ML estimates for materials that may not exist (not simulated directly):

Q: What does ML-r²SCAN with HSE06 band edges give for a ZrAl3/3C-SiC(110) Schottky contact (remark: this method failed a lab check)?
A: The n-type barrier height is 0.64 eV.

Q: What does ML-r²SCAN with HSE06 band edges give for a PdSn/AlN(0001) Schottky contact (remark: this method failed a lab check)?
A: The n-type barrier height is 2.56 eV.